Calculated results with some random noise added

{"compound": "monoclinic HfO2", "space_group": "P21/c", "system": "complex of one S atom in place of a host O atom and a single O vacancy at nearest-neighbour separation", "method": "approximate HSE06", "remark": "a level of S_O–v_O may be missing", "thermodynamic +4/+2 level above the valence band [eV]": 1.5}
{"compound": "alpha-Al2O3", "space_group": "R-3c", "system": "O_i defect immediately neighbouring La at a site normally held by Al", "method": "approximate HSE06", "transition level above valence band (0/-2) [eV]": 4.44}
{"compound": "4H-SiC", "system": "Be_Si-Mg_Si pair", "method": "approximate HSE06", "0/-1 charge-state transition energy above the VBM [eV]": 0.54}